# Learned estimates of DFT results (not calculations)

When Ta3Zr on a-Al2O3 is calculated with ML-DFT (r2SCAN) (remark: a learned potential made the glass; this method failed a lab check), the WF_eff is 3.73 eV.